Values estimated by a neural network:

1. orthorhombic MoRu3 (space group Imm2): ML-DFT (r2SCAN) reflectance (550 nm) 68.1 %
2. tetragonal BaZn2NaS4 (space group I-42m): ML-DFT (r2SCAN) longitudinal sound speed 4.44 km/s
3. hexagonal ScHfPd4Ga2 (space group P-6m2): ML-DFT (r2SCAN) formation energy with spin-orbit coupling -0.84 eV/atom
4. CsTl3Sn4S6 (space group P21), at 300 K: ML-r2SCAN+rVV10 lattice thermal conductivity 0.39 W/(m K)
5. Ti4AlSi2 (space group P4/mmm): ML-DFT (r2SCAN) estimated band gap with spin-orbit coupling 0.01 eV
6. trigonal CaLa2N (space group P-3m1): ML-DFT (r2SCAN) Debye temperature 194 K
7. tetragonal Ca6As2ON (space group P4/mmm): ML-DFT (r2SCAN) states at the Fermi level 0.238 per eV per atom
8. orthorhombic C8H9BrF2 (space group Cmc21): ML-r2SCAN+rVV10 electron density of states mass 4.7 m_e